# Surrogate-model predictions for known or invented materials

ML-DFT (r2SCAN) run on Ba2Al(CO3)3F [P21/m], (10-1) surface finished: tensile surface stress averaged over directions = 0.59 N/m
ML-DFT (r2SCAN) run on Sr4Be3CuGe8P16 [P-1], (001) surface finished: tensile surface stress averaged over directions = 0.48 N/m